Estimated by a model fitted to DFT

Os(0001)/Y$_2$Si$_2$O$_7$(111) interface by ML-r2SCAN+rVV10 (remark: this method failed a lab check: a work of adhesion's change between two substrates) => interfacial cleavage energy 1 J/m^2
tetragonal TiSb$_2$(112) grown on hcp Lu(0001) by ML-r2SCAN+rVV10 => work of separation (WoS) 2.5 J/m^2
P-3m1 Zr5Te6(10-10) on P-3m1 La2O3(0001) by ML-r2SCAN+rVV10 (remark: this method failed a lab check: work of separation) => work of separation (WoS) 1.1 J/m^2
MAX-phase Ti$_2$AlN(0001) grown on monoclinic Te$_2$O$_5$(001) by ML-r2SCAN+rVV10 (remark: this method failed a lab check: work of separation) => work of separation (WoS) 4 J/m^2